Estimates from a network trained on simulations for materials that may not exist (not first-principles results)

Within ML-r2SCAN, HoAl3(ScO3)4 in C2/c is found to have a mean electron mass of 3.3 m_e.
Within ML-r2SCAN, YBi2VO7 in No. 74 is found to have a hole mass of 1.81 m_e.
A dilute W solute in Al in Fm-3m was studied in ML-r2SCAN, where its heat of solution from its element equals -0.13 eV.
Y3Zn4Ga4 in Immm was studied in ML-r2SCAN, where its energy of formation equals -0.59 eV/atom.
KScMg6S8 in No. 225 was studied in ML-r2SCAN, where its predicted band gap equals 2.82 eV.
Within ML-r2SCAN, the (0001) surface of Zr3Tc3Si2B in No. 189 is found to have a surface energy of 2.68 J/m2.
orthorhombic CaSnO3 (001) with a cubic Pd (111) overlayer was studied in ML-r2SCAN+rVV10 (remark: this method failed a lab check), where its work of separation equals 1.68 J/m².
Within ML-r2SCAN+rVV10, amorphous In54Mg25Sn21 oxide (remark: a learned potential made the glass) is found to have a Young's modulus of 117 GPa.
Within ML-r2SCAN+rVV10, tin(II) chloride phosphate (Sn2(PO4)Cl) in No. 40 is found to have a predicted band gap of 2.94 eV.
Within an ML model of a learned potential, a-Sc26.2Ga15.4O50.2N8.2 is found to have a density of 4.10 g/cm³.
Within ML-r2SCAN, Ca4Mg3Pd2 in No. 10 is found to have a plasma frequency of 3.87 eV.
Li3Cu2Al3 in No. 160 was studied in ML-r2SCAN, where its bulk modulus equals 74 GPa.